compound; symmetry; system; theory; remark; result
NaF(100) [Fm-3m] with a ScPt(110) [Pm-3m] overlayer; -; -; ML-r²SCAN+rVV10 with HSE06 band edges; this method failed a lab check; electron barrier 1.62 eV
Nb4GeCS4; Cm, no. 8; -; ML-r²SCAN+rVV10; -; energy of formation -1.00 eV per atom
yttrium monotelluride; Fm-3m, no. 225; migration of the Te interstitial, path: the easiest; ML-r²SCAN on a learned potential's paths; -; migration barrier 0.17 eV
Bi2TeS2; R3m, no. 160; point defect Ge_S, defect formation energy minimized over growth conditions; ML-r²SCAN+rVV10 with HSE06 band edges; further charges may be stable; formation energy with Fermi level in mid gap 1.15 eV
amorphous B70H17N13 at 2.446 g/cm³; -; -; ML-r²SCAN+rVV10; a learned potential made the glass; Young's modulus 354 GPa
In0.9375Al0.0625As0.375P0.625/Al0.6875Ga0.3125As0.625Sb0.375 on InP(001); -; -; ML-HSE06 + spin-orbit coupling; this method failed a lab check; electron barrier from the first layer into the second 0.76 eV
CoK2Br4; P2_1/c, no. 14; -; ML-r²SCAN+U+rVV10 and HSE06; -; electronic permittivity 2.80
Pt3Sn(111)/Sn-terminated SrSnO3(010) (orthorhombic perovskite type) interface; -; -; ML-r²SCAN+rVV10 with HSE06 band edges; -; electron barrier 1.50 eV
a-Fe73B11P9Ta7; -; -; ML-DFT-r2SCAN; a learned potential made the glass; formation energy -0.03 eV/atom
Ta2Ti3Au; P6_3/mmc, no. 194; -; ML-DFT-HSE06; -; predicted band gap 0.00 eV
FeMnSi2; P2_1, no. 4; -; ML-r²SCAN, quasi-harmonic to first order; -; mean linear thermal expansion at 300 K by r2SCAN 10.7 10⁻⁶/K
Na2MgSi; P63/mmc; (0001) surface, from the bulk band edges; ML-DFT-HSE06; -; ionization potential 2.18 eV